Properties predicted by machine learning (not calculations)

When the Ga–P exchange defect in GaRh4Sc2P3 (No. 1) (charge: 0) is calculated with ML-r2SCAN, the antisite pair formation energy (nearby sites) is 0.43 eV. When the Ge–V exchange defect in V5Ge3 (No. 140) (charge: 0) is calculated with ML-r2SCAN, the antisite pair formation energy (nearby sites) is 2.89 eV. We ran ML-r2SCAN on the Nb–In exchange defect in InNb4Mg (No. 216) (charge: 0) and found that its antisite pair formation energy (nearby sites) is 0.49 eV. When the Mg–Ga exchange defect in GaMg2CuSe4 (No. 31) (charge: 0) is calculated with ML-r2SCAN+rVV10, the antisite pair formation energy (nearby sites) is 0.63 eV. We ran ML-r2SCAN on As and Mn on each other's sites in Sc3Mn4AsP3 (R3) (charge: 0) and found that its antisite pair formation energy (nearby sites) is 2.99 eV. When the Sc–Fe exchange defect in FeSc2Y (No. 11) (charge: 0) is calculated with ML-r2SCAN, the antisite pair formation energy (nearby sites) is 1.42 eV. We ran ML-r2SCAN on the Eu–C exchange defect in EuC6 (No. 194) (charge: 0) and found that its antisite pair formation energy (nearby sites) is 7.73 eV. When the Cr–Ga exchange defect in V2CrGaO6 (No. 146) (charge: 0) is calculated with ML-r2SCAN, the antisite pair formation energy (nearby sites) is 0.21 eV. When Al and Pt on each other's sites in PtAl2 (Fm-3m) (charge: 0) is calculated with ML-r2SCAN, the antisite pair formation energy (nearby sites) is 3.29 eV. When the Ga–Ru exchange defect in Ru2GaMgY6 (No. 19) (charge: 0) is calculated with ML-r2SCAN, the antisite pair formation energy (nearby sites) is 0.47 eV. When the Ga–Ni exchange defect in GaNiDy3Se7 (No. 173) (charge: 0) is calculated with ML-r2SCAN, the antisite pair formation energy (nearby sites) is 1.29 eV. When the Hf–La exchange defect in HfLa2O5 (No. 62) (charge: 0) is calculated with ML-r2SCAN, the antisite pair formation energy (nearby sites) is 2.14 eV. When the Sr–Hf exchange defect in Hf4SrN6 (No. 12) (charge: 0) is calculated with ML-r2SCAN, the antisite pair formation energy (nearby sites) is 2.71 eV. When the Nd–P exchange defect in Os4NdP12 (No. 204) (charge: 0) is calculated with ML-r2SCAN, the antisite pair formation energy (nearby sites) is 5.61 eV. When Al and Zr on each other's sites in ZrAl2 (I4/mcm) (charge: 0) is calculated with ML-r2SCAN, the antisite pair formation energy (nearby sites) is 2.68 eV. We ran ML-r2SCAN on the Rh–Sc exchange defect in In2RhSc (No. 139) (charge: 0) and found that its antisite pair formation energy (nearby sites) is 1.96 eV.